Estimates from a network trained on simulations for known or invented materials

Calculations on hexagonal YAuGe (P6_3mc, no. 186) with ML-r2SCAN meta-GGA yield a modulus of elasticity in shear of 49 GPa.
Calculations on Sr3Cu2Sc2O5S2 (R-3) with ML-r2SCAN meta-GGA yield a modulus of elasticity in shear of 53 GPa.
Calculations on rhombohedral SrCaZn2 (R3m, no. 160) with ML-r2SCAN meta-GGA yield a modulus of elasticity in shear of 10 GPa.
With ML-r2SCAN+U, we obtain for monoclinic Ni2P2O7 (Cc, no. 9) a modulus of elasticity in shear of 59 GPa.
Calculations on rhombohedral Bi6Te2PdPtW (R-3m, no. 166) with ML-r2SCAN+rVV10 yield a modulus of elasticity in shear of 23 GPa.
With ML-r2SCAN meta-GGA, we obtain for orthorhombic AsRu2Se (Cmcm, no. 63) a modulus of elasticity in shear of 64 GPa.
Calculations on LaMn3AlN4 (P-3m1) with ML-r2SCAN+rVV10 yield a modulus of elasticity in shear of 72 GPa.
Calculations on La6Al2Ag2SbPd5 (Cmc21) with ML-r2SCAN meta-GGA yield a modulus of elasticity in shear of 22 GPa.
Calculations on EuTiCr3As5 (P-6m2) with ML-r2SCAN meta-GGA yield a modulus of elasticity in shear of 55 GPa.
Calculations on Hf2Zr3Tc10W5 (R3m) with ML-r2SCAN meta-GGA yield a modulus of elasticity in shear of 74 GPa.
With ML-r2SCAN meta-GGA, we obtain for BeFeCu3NiGe3 (P3m1) a modulus of elasticity in shear of 44 GPa.
With ML-r2SCAN meta-GGA, we obtain for rhombohedral Zn2ScGaS5 (R3m, no. 160) a modulus of elasticity in shear of 30 GPa.
Calculations on Y2NiRuGa4 (Amm2) with ML-r2SCAN meta-GGA yield a modulus of elasticity in shear of 41 GPa.
With ML-r2SCAN meta-GGA, we obtain for trigonal Y2TeO6 (P321, no. 150) a modulus of elasticity in shear of 57 GPa.
Calculations on trigonal Co9Ag2Zn (P-3m1, no. 164) with ML-r2SCAN meta-GGA yield a modulus of elasticity in shear of 62 GPa.
With ML-r2SCAN meta-GGA, we obtain for monoclinic Mn2Pd8Bi (C2/m, no. 12) a modulus of elasticity in shear of 44 GPa.